## ThNi2(10-11) (P6/mmm)/V2AlC(0001) (P6_3/mmc) junction
ML-r2SCAN+rVV10 results
remark: this method failed a lab check
work of separation: 3.82 J/m²

## P63/mmc MoS2(0001) on P-3m1 MgI2(0001)
ML-r2SCAN+rVV10 results
remark: this method failed a lab check
work of separation: 0.23 J/m²